Approximate values from a learned model for materials that may not exist

Formula  Functional  Remark  Result
Cu3NbSe4 (110) [P-43m] deposited on BeTe (110) [F-43m]  ML-r2SCAN+rVV10 with HSE06 band edges  -  valence band step from BeTe to Cu3NbSe4 -0.30 eV
P42/mnm ZnF2(101) on P63/mmc BN(0001)  ML-r2SCAN+rVV10 with HSE06 band edges  -  valence band step from BN to ZnF2 -2.88 eV
Fm-3m NaCl(100) on Cc Cu2SnS3(010)  ML-r2SCAN+rVV10 with HSE06 band edges  -  valence band step from Cu2SnS3 to NaCl -2.97 eV
P-3m1 Ge2Sb2Te5(0001) on I4/mcm TlInSe2(100)  ML-r2SCAN+rVV10 with HSE06 band edges  -  valence band step from TlInSe2 to Ge2Sb2Te5 0.97 eV
TiO2 (101) [I41/amd] deposited on CaAgP (10-10) [P-62m]  ML-r2SCAN+rVV10 with HSE06 band edges  -  valence band step from CaAgP to TiO2 -3.69 eV
MgCl2 (0001) [P-3m1] deposited on Nb2O5 (100) [C2/c]  ML-r2SCAN+rVV10 with HSE06 band edges  -  valence band step from Nb2O5 to MgCl2 -0.21 eV
AlGa3N4 (010) [Cm] [wurtzite (11-20)] deposited on Ca3VN3 (100) [Cmcm]  ML-r2SCAN+rVV10 with HSE06 band edges  -  valence band step from Ca3VN3 to AlGa3N4 -1.52 eV
TeO2 (101) [P41212] deposited on Ge (111) [Fd-3m], fit 3  ML-r2SCAN+rVV10 with HSE06 band edges  -  valence band step from Ge to TeO2 -2.78 eV
I41/a CaWO4(001) on P42/nmc ZrO2(100)  ML-r2SCAN+rVV10 with HSE06 band edges  -  valence band step from ZrO2 to CaWO4 -0.94 eV
C2/m PaOBr3(001) on Pnna GeAsSe(001)  ML-r2SCAN+rVV10 with HSE06 band edges  -  valence band step from GeAsSe to PaOBr3 -1.38 eV
MgSe2 (100) [Pa-3] deposited on SiS2 (110) [Ibam]  ML-r2SCAN+rVV10 with HSE06 band edges  -  valence band step from SiS2 to MgSe2 1.23 eV
PbTe (100) [Fm-3m] deposited on Ho2O2Se (0001) [P-3m1]  ML-r2SCAN+rVV10 with HSE06 band edges  4f levels left out  valence band step from Ho2O2Se to PbTe 0.31 eV